# Predictions of a model fitted to DFT for possibly hypothetical materials

ML-r2SCAN gives rhombohedral Mg8Co3Cu5Sb8 in R3m, #160 a ΔH_f of -0.3 eV per atom.
ML-r2SCAN gives a (201) slab of monoclinic SrY3Te2C4 in C2/m, #12 an electron work function of 3.0 eV.
ML-r2SCAN+rVV10 predicts that a-Ga9Sb13Se78 (remark: a learned potential made the glass) has a mass density of 4.7 g/cm^3.
ML-r2SCAN on a learned potential's paths predicts that Sc interstitial migration in orthorhombic Sc3Co2Al3 in Cmcm, #63 (path: the easiest) has a diffusion energy barrier of 0.5 eV.
ML-r2SCAN+rVV10 gives amorphous 30.2La2O3-28.6Al2O3-41.3SrO (mol%) (remark: a learned potential made the glass) a Young's modulus of 77 GPa.
ML-r2SCAN+rVV10 predicts that amorphous 61TiO2-29SiO2-10GeO2 (mol%) (remark: a learned potential made the glass) has a Young's modulus of 84 GPa.
ML-HSE06 gives monoclinic SrCaBr4 in P2/m, #10 an estimated bandgap energy of 5.6 eV.
ML-r2SCAN gives a-Si0.93Na0.07O0.315N1.054 (remark: a learned potential made the glass) a static k value of 8.
ML-r2SCAN gives the a-SiO2/a-HfO2 interface with Al–U oxide interlayer (cation ratio 50:50) (remark: a learned potential made the glass; this method failed a lab check; the HfO2 is largely crystalline) a threshold-voltage change (ΔV_TH) of -0.01 V.
ML-r2SCAN gives cubic CaPdPtIn in F-43m, #216 a plasma energy ħω_p of 6.7 eV.
ML-GW (G0W0 from r2SCAN) predicts that monoclinic SrV2O6 in C2/c, #15 has an estimated bandgap energy of 5.8 eV.
ML-HSE06 predicts that a (114) slab of tetragonal LaVO4 in I4_1/amd, #141 (from the bulk band edges) has an IP of 8.2 eV.